Compound	Space group	Theory	Im ε_inter at ħω = 0.75 eV
Ag2ZnMn	Pmma	ML-r²SCAN	48.1